Q: What does ML-r²SCAN give for lutetium oxyorthosilicate [Cmcm]?
A: The ΣI_IR is 6426 km/mol.

Task: estimate the ML-r²SCAN result for ScBi2F6 [P-1].
Answer: visible light transmittance of a 10 nm film 91 %

Q: What does ML-r²SCAN give for NbCr5Se8 [F-43m]?
A: The F_vib(600 K) is -153 meV per atom.

Task: estimate the ML-r²SCAN result for SmY2O4I [P4/mmm].
Answer: ΣI_IR 6439 km/mol

Q: What does ML-r²SCAN give for Ti6Al2N [Fm-3m]?
A: The ε″ (interband, 1 eV) is 35.7.

Q: What does ML-r2SCAN+rVV10 and r2SCAN give for InTlP2S8 [P222]?
A: The centre of the most intense infrared absorption band is 527 cm^-1.

Q: What does ML-r²SCAN give for Hf2TiAlSi4 [P1] (remark: probably metallic, and in good metals electrons carry most of the heat)?
A: The κ_L,min is 1.17 W/(m K).

Task: estimate the ML-r²SCAN result for Al5Pd3 [P-62m].
Answer: energy of the lowest-lying plasmon 16.8 eV

Task: estimate the ML-r²SCAN result for CuInOS [I212121].
Answer: band-gap shift per unit pressure 28 meV/GPa

Task: estimate the ML-r2SCAN shifted to the HSE06 gap result for CsRb2NbO4 [C2/m].
Answer: photovoltaic efficiency limit of a 0.5 μm film from direct optical transitions 0.0 %

Q: What does ML-r²SCAN give for LaCuTeO6 [P-31c] (at 300 K)?
A: The lattice contribution to the thermal conductivity is 6.9 W/(m K).

Task: estimate the ML-r2SCAN+rVV10 result for the Rh2P(110) [Fm-3m]/ZnO(0001)A [P63mc] interface.
Answer: interfacial dipole shift -0.04 eV